Estimated by a model fitted to DFT

| Compound | Method | Remark | Result |
|---|---|---|---|
| film of Fddd Ag2SO4(011) on P31c Ge3N4(10-10) | ML-estimated r²SCAN+rVV10 | - | interface separation energy 1.75 J/m² |
| film of P213 CoSi(110) on Imma BaPbO3(100) | ML-estimated r²SCAN+rVV10 | this method failed a lab check: work of separation | interface separation energy 3.38 J/m² |
| film of Cmcm ZrSi(010) on I-42m Cu2CdGeTe4(001) | ML-estimated r²SCAN+rVV10 | this method failed a lab check: work of separation | interface separation energy 1.25 J/m² |
| film of P4/mmm MnIr(112) on Im-3m K(110) | ML-estimated r²SCAN+rVV10 | - | interface separation energy 1.41 J/m² |
| film of Pm-3m CoAl(110) on P6/mmm YSi2(10-11) | ML-estimated r²SCAN+rVV10 | - | interface separation energy 2.7 J/m² |
| film of Cmce Ba2PdF6(100) on Pa-3 PtAs2(100) | ML-estimated r²SCAN+rVV10 | - | interface separation energy 0.83 J/m² |
| film of P63/mmc Ti2AlN(10-10) on R-3m CuAlO2(01-12) | ML-estimated r²SCAN+rVV10 | this method failed a lab check: work of separation | interface separation energy 0.92 J/m² |
| film of I4/mmm Hf3Te2(001) on P-6m2 NbN(10-11) | ML-estimated r²SCAN+rVV10 | - | interface separation energy 1.62 J/m² |
| film of Fd-3m TiW(111) [bcc (111)] on I-42m V3S(110) | ML-estimated r²SCAN+rVV10 | - | interface separation energy 3.92 J/m² |
| film of Im-3m K(110) on P-6m2 ZrTe(11-20) | ML-estimated r²SCAN+rVV10 | - | interface separation energy 0.62 J/m² |
| film of P-3m1 La2O3(0001) on I-42m Cu2ZnGeSe4(101) | ML-estimated r²SCAN+rVV10 | - | interface separation energy 0.83 J/m² |
| film of Fm-3m ScSb(100) on P4/nmm AcOCl(001) | ML-estimated r²SCAN+rVV10 | this method failed a lab check: work of separation | interface separation energy 0.9 J/m² |
| P63/mmc Sr(0001) on Pm-3n Nb3Ge(100) | ML-estimated r²SCAN+rVV10 | - | interface separation energy 1.91 J/m² |
| Im-3m V(110) on P21/m Ir4Si5(10-1) | ML-estimated r²SCAN+rVV10 | - | interface separation energy 4.35 J/m² |
| film of C2/m TaSb2(001) on Immm Na2PtO2(001) | ML-estimated r²SCAN+rVV10 | this method failed a lab check: work of separation | interface separation energy 1.03 J/m² |
| Fm-3m BaO(100) on Pnma CaSnO3(001) | ML-estimated r²SCAN+rVV10 | - | interface separation energy 0.7 J/m² |
| I4/m Nb4N5(100) on P6222 NbGe2(10-11) | ML-estimated r²SCAN+rVV10 | - | interface separation energy 2 J/m² |
| film of Fm-3m Pd(100) on I-42d AgAlS2(110) | ML-estimated r²SCAN+rVV10 | this method failed a lab check: work of separation | interface separation energy 1.92 J/m² |
| film of Fm-3m ScB12(111) on R-3m RbLaSe2(0001) | ML-estimated r²SCAN+rVV10 | this method failed a lab check: work of separation | interface separation energy 0.51 J/m² |
| film of Fm-3m Pd(111) on P63/mmc GaSe(0001) | ML-estimated r²SCAN+rVV10 | this method failed a lab check: work of separation | interface separation energy 1.04 J/m² |
| film of I4/mmm Ca4P2O(001) on P42/mnm TiO2(100) | ML-estimated r²SCAN+rVV10 | - | interface separation energy 0.97 J/m² |
| film of Fm-3m Rb2S(110) on I-42d CuBSe2(101) | ML-estimated r²SCAN+rVV10 | - | interface separation energy 0.84 J/m² |
| Cd(0001) on top of C(001) (diamond structure) | ML-estimated r²SCAN+rVV10 | this method failed its lab check | work of interfacial separation per unit area 1.28 J/m² |
| film of P63/mmc GaSe(0001) on Cmcm Ta3N5(001) | ML-estimated r²SCAN+rVV10 | - | interface separation energy 0.39 J/m² |
| film of Pmmn TaNi3(010) on Cmcm NiB(010) | ML-estimated r²SCAN+rVV10 | - | interface separation energy 3.99 J/m² |
| film of P21/c MoO2(10-1) on R-3m Sr2NI(10-14) | ML-estimated r²SCAN+rVV10 | this method failed a lab check: work of separation | interface separation energy 0.86 J/m² |
| film of Pm-3m HoTl(100) on P21/m V2O5(001) | ML-estimated r²SCAN+rVV10 | this method failed a lab check: work of separation | interface separation energy 4.61 J/m² |
| film of P63/mmc GaS(0001) on Fm-3m NaI(100) | ML-estimated r²SCAN+rVV10 | - | interface separation energy 0.19 J/m² |
| film of Fm-3m Co2FeAl(100) on P4/nmm Ba2OTe(001) | ML-estimated r²SCAN+rVV10 | this method failed a lab check: work of separation | interface separation energy 0.98 J/m² |
| film of R3m MoS2(0001) on R-3m CaGa2As2(11-20) | ML-estimated r²SCAN+rVV10 | - | interface separation energy 0.35 J/m² |
| film of R-3m NaLuS2(10-14) on Pm-3m KMgF3(100) | ML-estimated r²SCAN+rVV10 | - | interface separation energy 0.86 J/m² |
| film of I41/amd HfSiO4(110) on R3c LiNbO3(11-20) | ML-estimated r²SCAN+rVV10 | - | interface separation energy 1.7 J/m² |